Machine-learning estimates, not calculations

| Compound | Method | Remark | Interface separation energy [J/m²] |
|---|---|---|---|
| Ti3O(0001) deposited on Bi(01-15) | ML-r2SCAN+rVV10 | - | 2.23 |
| Rb2HgO2(001) deposited on NaHoS2(0001) | ML-r2SCAN+rVV10 | - | 0.68 |
| SnO2(100) deposited on RbLuSe2(10-14) | ML-r2SCAN+rVV10 | - | 0.92 |
| Cmcm ZrSi2(010) on P-3m1 CaMg2As2(0001) | ML-r2SCAN+rVV10 | this method failed a lab check: work of separation | 1.71 |
| Ti5Si3(10-10) deposited on Nb3Te(110) | ML-r2SCAN+rVV10 | - | 5.36 |
| Nb5Ge3(110) deposited on Ga7Te10(01-12) | ML-r2SCAN+rVV10 | this method failed a lab check: work of separation | 2.41 |
| Mg2Ge(110) deposited on RbCl(110) | ML-r2SCAN+rVV10 | - | 0.57 |
| R-3c Al2O3(0001) on Fm-3m SrF2(111) | ML-r2SCAN+rVV10 | - | 1.07 |
| tetragonal YSi2(101) deposited on LiBr(100) | ML-r2SCAN+rVV10 | this method failed a lab check: work of separation | 0.62 |
| TaN(10-10) [P-6m2] deposited on Fe3O4(110) | ML-r2SCAN+rVV10 | - | 1.66 |
| CoPt(001) deposited on AgLaOS(001) | ML-r2SCAN+rVV10 | this method failed a lab check: work of separation | 2.35 |
| Cmcm ScGe2(021) on I-42d ZnGeAs2(110) | ML-r2SCAN+rVV10 | this method failed a lab check: work of separation | 1.45 |